The numbers that follow are not calculations or measurements: all are machine-learned estimates of what the specified method would give. Some random noise has been added.

Surrogate HSE06 hybrid DFT | a Ni_Si-Pd_i pair in diamond cubic Si | binding energy (energy cost of separating the pair) for neutral pair from neutral constituents | 1.72 eV
The surrogate HSE06 hybrid DFT Eb (positive means attraction) for neutral pair from neutral constituents for the Bi_N–Naᵢ center in wurtzite AlN (P6₃mc) is 0.1 eV.
For the complex formed by the boron interstitial and substitutional barium (B$_{i}$–Ba$_{Si}$) in Si, the pair binding energy (positive = bound) for neutral defects at the surrogate HSE06 hybrid DFT level of theory is 3.2 eV.
In this work, the relaxed separation energy per unit area for NaF(001) covered first with O at a coverage of 1.15 ML and then with Au(001) (remark: this method failed a lab check: a work of adhesion's change between two substrates) at the surrogate r2SCAN+rVV10 level is 0.5 J m⁻².
For the binding energy (positive if they attract) (between neutral defects) for a Ru interstitial defect neighboring a substitutional B impurity in diamond cubic silicon (Fd-3m, cubic), the surrogate HSE06 hybrid DFT value is about 1.1 eV.
[surrogate r2SCAN+rVV10] The relaxed separation work (lower of the values for leaving the impurity on the film or on the substrate) for Pd(001) deposited over N at a dose of 6.8e14 cm^-2 on MoC(10$\bar{1}$0) (remark: this method has passed no lab check, and failed one on pairs that react) is 2.8 J m⁻².
Surrogate HSE06 hybrid DFT | the Au-Cu pair (Au_Si–Cu_i) in Si | pairing energy for neutral defects (positive means attraction) | 1.8 eV
What does surrogate r2SCAN meta-GGA give for the best-site segregation energy of the YGe/Si(110) heterointerface hosting H at an interstitial site (remark: an idealized interface)? about -1.9 eV.
At the surrogate r2SCAN+rVV10 level, the relaxed work of separation (cost per unit area of detaching the film, with the impurity on the more favourable face) for an interface holding 0.19 ML of P between Cr(110) and Ta$_2$C(0001) (remark: this method has passed no lab check, and failed one on pairs that react) is about 3.9 J m⁻².
For reference, the surrogate HSE06 hybrid DFT E$_{bind}$ (energy released on pairing) for neutral pair from neutral constituents for interstitial N next to interstitial Zn in tetragonal SrTiO3 (I4/mcm) is about 3.9 eV.
